Estimates, from a fitted model

# ML-estimated Young modulus [GPa]; ML-estimated total thermal conductivity [W/(cm K)]; ML-estimated bulk modulus [GPa]
BiCoORe: 120 0.08 131
Zr3GeC2: 280 0.27 177
Pt0.94Rh0.06: 170 0.51 284
BaAl2Bi2O7: 79 0.016 64
Al2.9285Ni2.0495Cu0.0044Fe0.0176: 230 0.74 140
HgSe0.1S0.9: 39 0.0062 53
Tm3Zr2Al9SnC10: 260 0.09 149
Y0.7Nb0.3: 65 0.060 57
Ti0.8Ga0.2: 140 0.073 113
Ga2.32Ge1.68N0.86: 120 0.18 82
Y3GaC: 160 0.030 88
Al2.9285Au0.205Ni1.8446Cu0.022: 210 0.59 139
Eu8N7Cl9O4 (P3m1): 66 0.028 58
Zn0.17Hg0.83Te: 40 0.009 44.0
Ta2.3Ge5.7O0.02: 260 0.13 153
DyMn5: 130 0.040 87
ZnSe(H2N)2: 32 0.021 21.9
Ti0.25Nb0.75Si: 300 0.20 183
Hf3Si0.76Ge0.24C2: 310 0.25 190
Si3Sn: 110 0.30 79
Ga0.1Cu2Sn0.9S3: 67 0.023 65
Ca3Fe(CN)3: 80 0.037 72
Nb7Ru6: 200 0.19 243
CdCo2: 120 0.28 125
Ru2SbBi2 (Cmmm): 110 0.063 94
Nb0.033Ta0.297Fe0.22Al0.45: 260 0.080 181
Sm0.91Ga0.09: 49 0.027 38.5
Ti0.08Ta0.92C: 518 0.38 341
CdGa9N3: 110 0.15 82
Cu8Pd: 140 2.4 146
Cr3Sb (Pm-3n): 180 0.059 125
Mn0.4Hf0.6B2: 470 0.38 241